Estimated by a model fitted to DFT

the Cd(0001)/Pd(100) interface was studied in surrogate r2SCAN+rVV10, where its work of separation equals 3.15 J/m².
Pnma PtSi(011) on P4/n SrBr2(100) was studied in surrogate r2SCAN+rVV10 (remark: this method failed a lab check: work of separation), where its work of separation equals 0.64 J/m².
Within surrogate r2SCAN+rVV10, the ZrTe3(10-1)/YF3(010) interface (remark: this method failed a lab check: work of separation) is found to have a work of separation of 0.33 J/m².
LiAlO2(100) covered by Au(111) was studied in surrogate r2SCAN+rVV10 (remark: this method failed a lab check: a work of adhesion's change between two substrates), where its work of separation equals 0.52 J/m².
Within surrogate r2SCAN+rVV10, the AuZn(100)/PdSb2(110) interface is found to have a work of separation of 1.88 J/m².
the V3Sn(110)/Rb2Se(110) interface was studied in surrogate r2SCAN+rVV10 (remark: this method failed a lab check: work of separation), where its work of separation equals 1.08 J/m².
Within surrogate r2SCAN+rVV10, the ZrTe(10-11)/GeAsSe(001) interface (remark: this method failed a lab check: work of separation) is found to have a work of separation of 1.41 J/m².
the TcP3(100)/La2O2Se(01-11) interface was studied in surrogate r2SCAN+rVV10, where its work of separation equals 0.91 J/m².
the trigonal Pr2O3(0001)/AgI(110) interface was studied in surrogate r2SCAN+rVV10, where its work of separation equals 0.37 J/m².
Within surrogate r2SCAN+rVV10, the TmIn3(100)/Zn(0001) interface is found to have a work of separation of 1.62 J/m².
Pm-3m ScPd3(100) on Cmme Pb2OClF(010) was studied in surrogate r2SCAN+rVV10 (remark: this method failed a lab check: work of separation), where its work of separation equals 0.94 J/m².
the Pt2Si(112)/BaSnO3(100) interface was studied in surrogate r2SCAN+rVV10 (remark: this method failed a lab check: work of separation), where its work of separation equals 1.68 J/m².
I41/amd YSi2(001) on P21/m Bi2In4S9(100) was studied in surrogate r2SCAN+rVV10 (remark: this method failed a lab check: work of separation), where its work of separation equals 0.63 J/m².
CuPd(110) on Na2O(110) (antifluorite structure) was studied in surrogate r2SCAN+rVV10 (remark: this method failed a lab check: a work of adhesion's change between two substrates), where its work of separation equals 1.36 J/m².
Within surrogate r2SCAN+rVV10, the ZrRh3(111)/In(110) interface is found to have a work of separation of 2.98 J/m².
Within surrogate r2SCAN+rVV10, the PtIn2(110)/Cd(10-11) interface is found to have a work of separation of 1.62 J/m².